| formula | theory | remark | energy of formation from the elements [eV atom⁻¹] |
|---|---|---|---|
| Al47Te7Se46 glass | ML-r2SCAN+rVV10 | a learned potential made the glass | -0.8 |